bilayer of Cr₃S₄; ML-r2SCAN+rVV10 (remark: this method failed a lab check); energy per unit area required to separate the layers 0.366 J/m2
ScAgO₂ in R3̄m, rhombohedral, platinum dopant on a scandium site (Pt_Sc); ML-HSE (remark: further charges may be stable); transition level ε(0/−1) measured from the VBM 2.31 eV
FeTl₈Sb₇O₁₆ in C2, monoclinic; ML-HSE; estimated Eg 1.91 eV
In₂Ga₈Be₆Mg₃N₁₆ in P3̄m1, trigonal; ML-r²SCAN; estimated Eg 1.63 eV
ZnPd₂Sm₅ in I4/mcm, tetragonal; ML-r2SCAN, quasi-harmonic to first order; r2SCAN-calculated average linear thermal expansivity at T = 300 K 14.0 10⁻⁶/K
Sc₄Pt₄Sr₃ in Immm, orthorhombic, neutral scandium-site vacancy (V_Sc), at the Sc-rich extreme; ML-r²SCAN; ΔEf 1.67 eV
orthorhombic GeS(100)/orthorhombic WTe₂(001) interface; ML-r2SCAN+rVV10 (remark: this method failed a lab check); work per unit area to separate the interface into two free surfaces 0.32 J/m2
Zn₂Ti₃ in I4/mmm, tetragonal; ML-r²SCAN; plasma energy 3.15 eV
InZn₂AgSe₄ in I4̄2m, tetragonal, indium-site vacancy (V_In); ML-HSE (remark: further charges may be stable); transition level ε(+1/0) measured from the VBM 0.48 eV
Sb in R3̄m, rhombohedral, single niobium impurity atom; ML-r2SCAN+rVV10; enthalpy of solution from the pure element 1.64 eV
a-Zn₃₃.₆Ga₈.₇Sn₃.₇O₅₄; ML-r²SCAN (remark: a learned potential made the glass); low-frequency dielectric constant 12.7
Ga₃Cu₄AgCa₂ in P4̄m2, tetragonal; ML-r²SCAN; plasma energy 5.62 eV
tetragonal ZnF₂(100)/cubic InAs(111)A heterojunction; ML-r2SCAN+rVV10 with HSE06 band edges; Ev(ZnF₂) - Ev(InAs) -4.67 eV
Ge₀.₂₁₈₇₅Si₀.₇₈₁₂₅/Ge₀.₁₂₅Si₀.₈₇₅ heterostructure, strained to Si₀.₂₅Ge₀.₇₅ (001); ML-HSE06 + spin-orbit coupling (remark: this method failed a lab check); Ev(Si₀.₇₈₁₂₅Ge₀.₂₁₈₇₅) - Ev(Si₀.₈₇₅Ge₀.₁₂₅) 0.04 eV
a-Al₂₃Te₁₁.₂Si₃O₆₂.₈; ML-r2SCAN+rVV10 (remark: a learned potential made the glass); elastic modulus 92 GPa
rhombohedral ZnPdF₆(011̄2)/orthorhombic CaTiO₃(001) heterojunction; ML-r2SCAN+rVV10 with HSE06 band edges; Ev(ZnPdF₆) - Ev(CaTiO₃) -1.75 eV
CoNa₂H₅ (105) in P4/mmm, tetragonal; ML-r²SCAN; surface formation energy 0.33 J/m2
Ba₂OBr₂ in P2/c, monoclinic; ML-r²SCAN; κL (avg., isotopically pure, 300 K, r2SCAN-BTE) 0.90 W/(m K)
AlP₀.₆₂₅As₀.₃₇₅/Al₀.₃₇₅Ga₀.₆₂₅As₀.₀₆₂₅P₀.₉₃₇₅ heterostructure, strained to GaP (110); ML-HSE06 + spin-orbit coupling (remark: this method failed a lab check); Ev(AlAs₀.₃₇₅P₀.₆₂₅) - Ev(Al₀.₃₇₅Ga₀.₆₂₅As₀.₀₆₂₅P₀.₉₃₇₅) -0.08 eV
IrGaSe₃ in Pnma, orthorhombic; ML-r2SCAN+rVV10 (remark: without LO-TO splitting); highest Γ-point phonon frequency 285 cm^-1
ML HfS₂ on a Cu₃Au(111) electrode; ML-r2SCAN+rVV10; Wad (unrelaxed) 0.80 J/m2
HgCdMg₄Se₆ in Cc, monoclinic; ML-r²SCAN; κL (avg., isotopically pure, 300 K, r2SCAN-BTE) 1.98 W/(m K)
C₁₀H₁₀F₃NO₇ in P1̄, triclinic; ML-r2SCAN+rVV10; estimated Eg 3.78 eV
trigonal SnSe₂(0001)/orthorhombic YCrO₃(001) heterojunction; ML-r2SCAN+rVV10 with HSE06 band edges; Ev(SnSe₂) - Ev(YCrO₃) 0.32 eV